Ta2Ni3O8 in Pbam, Mn on Ni's site, in the growth that favours it most | ML-r2SCAN with HSE06 band edges (remark: further charges may be stable) | defect formation energy E^f for a mid-gap Fermi level 0.12 eV
orthorhombic Al<sub>2</sub>BBa<sub>2</sub>BiF<sub>4</sub>O<sub>6</sub> in Pmm2, oxygen vacancy (VO), in the growth that favours it most | ML-r2SCAN with HSE06 band edges (remark: further charges may be stable) | defect formation energy E^f for a mid-gap Fermi level 2.09 eV
rhombohedral O<sub>6</sub>ScTi<sub>2</sub>V in R-3, hafnium at the scandium position (Hf<sub>Sc</sub>), in the growth that favours it most | ML-r2SCAN with HSE06 band edges (remark: further charges may be stable) | defect formation energy E^f for a mid-gap Fermi level 0.11 eV
rhombohedral Mg<sub>3</sub>O<sub>12</sub>Ti<sub>4</sub>Zn in R3, oxygen vacancy (VO), in the growth that favours it most | ML-r2SCAN with HSE06 band edges (remark: further charges may be stable) | defect formation energy E^f for a mid-gap Fermi level 0.38 eV
triclinic AlBa<sub>4</sub>Se<sub>5</sub> in P-1, potassium at the barium position (KBa), in the growth that favours it most | ML-r2SCAN+rVV10 with HSE06 band edges (remark: further charges may be stable) | defect formation energy E^f for a mid-gap Fermi level -0.16 eV
orthorhombic Ag<sub>2</sub>GeO<sub>2</sub>Se in Cmc2<sub>1</sub>, calcium at the silver position (CaAg) | an ML model of the study of a defect (r2SCAN, against HSE06's band edges) (remark: further charges may be stable) | ΔE<sub>f</sub> of the defect at midgap under optimal growth conditions for its formation 0.86 eV
ZrO2 in P21/c, Nb on Zr's site | an ML model of the study of a defect (r2SCAN, against HSE06's band edges) (remark: further charges may be stable) | ΔE<sub>f</sub> of the defect at midgap under optimal growth conditions for its formation -0.25 eV
orthorhombic As<sub>2</sub>RbS<sub>3</sub> in Pnma, oxygen at the sulfur position (OS), in the growth that favours it most | ML-r2SCAN+rVV10 with HSE06 band edges (remark: further charges may be stable) | defect formation energy E^f for a mid-gap Fermi level 0.45 eV
C2Te2F6 in P21/c, interstitial H | an ML model of the study of a defect (r2SCAN+rVV10, against HSE06's band edges) (remark: further charges may be stable) | ΔE<sub>f</sub> of the defect at midgap under optimal growth conditions for its formation 1.16 eV
rhombohedral HfHgO<sub>3</sub> in R-3, fluorine at the oxygen position (FO) | an ML model of the study of a defect (r2SCAN+rVV10, against HSE06's band edges) (remark: further charges may be stable) | ΔE<sub>f</sub> of the defect at midgap under optimal growth conditions for its formation -0.13 eV
monoclinic Ge<sub>2</sub>O<sub>7</sub>Sc<sub>2</sub> in C2/m, fluorine at the oxygen position (FO), in the growth that favours it most | ML-r2SCAN with HSE06 band edges (remark: further charges may be stable) | defect formation energy E^f for a mid-gap Fermi level 0.49 eV
orthorhombic BrGaGeHg in Pmma, hydrogen in an interstitial position (H<sub>i</sub>) | an ML model of the study of a defect (r2SCAN+rVV10, against HSE06's band edges) (remark: further charges may be stable) | ΔE<sub>f</sub> of the defect at midgap under optimal growth conditions for its formation 1.26 eV
tetragonal As<sub>4</sub>Be<sub>2</sub>GeSn in I-4, vanadium at the tin position, in the growth that favours it most | ML-r2SCAN with HSE06 band edges (remark: further charges may be stable) | defect formation energy E^f for a mid-gap Fermi level 1.08 eV
Ba2ScTaO6 in Fm-3m, Mg on Sc's site, in the growth that favours it most | ML-r2SCAN with HSE06 band edges (remark: further charges may be stable) | defect formation energy E^f for a mid-gap Fermi level -0.77 eV
monoclinic LaNb<sub>7</sub>O<sub>12</sub> in P2<sub>1</sub>/c, fluorine at the oxygen position (FO), in the growth that favours it most | ML-r2SCAN with HSE06 band edges (remark: further charges may be stable) | defect formation energy E^f for a mid-gap Fermi level 0.15 eV
monoclinic Ca<sub>3</sub>Ga<sub>2</sub>P<sub>4</sub> in C2/c, bismuth at the phosphorus position (BiP), in the growth that favours it most | ML-r2SCAN with HSE06 band edges (remark: further charges may be stable) | defect formation energy E^f for a mid-gap Fermi level 1.11 eV